A fitted model's guesses for possibly hypothetical materials

We ran ML-r²SCAN+rVV10 on Tl₂ZnSnTe₄ [I4̄2m] and found that its gravimetric heat capacity at constant volume (298 K) is 0.177 J g⁻¹ K⁻¹.
When SnSiSe₃ [R3̄] is calculated with ML-r²SCAN+rVV10, the gravimetric heat capacity at constant volume (298 K) is 0.299 J g⁻¹ K⁻¹.
When LaB₄O₆(OH)₂Cl [Cc] is calculated with ML-r²SCAN+U, the gravimetric heat capacity at constant volume (298 K) is 0.618 J g⁻¹ K⁻¹.
We ran ML-r²SCAN+U on Be₃Fe₂SnO₉ [P3̄m1] and found that its gravimetric heat capacity at constant volume (298 K) is 0.632 J g⁻¹ K⁻¹.
When Li3Ru [P-31m] is calculated with ML-DFT-r2SCAN, the gravimetric heat capacity at constant volume (298 K) is 0.744 J g⁻¹ K⁻¹.
We ran ML-DFT-r2SCAN on LiAlSnSe₄ [I4̄] and found that its gravimetric heat capacity at constant volume (298 K) is 0.343 J g⁻¹ K⁻¹.
We ran ML-DFT-r2SCAN on In7GeRhO8 [F-43m] and found that its gravimetric heat capacity at constant volume (298 K) is 0.319 J g⁻¹ K⁻¹.
When TlP [P6₃/mmc] is calculated with ML-DFT-r2SCAN, the gravimetric heat capacity at constant volume (298 K) is 0.196 J g⁻¹ K⁻¹.